Estimated by a model fitted to DFT

ML-predicted HSE06 run on monoclinic ZrO2 in P21/c, single O interstitial immediately neighbouring the Sb_Zr substitutional defect finished: pair binding energy for a Fermi level at the conduction band's bottom = 0 eV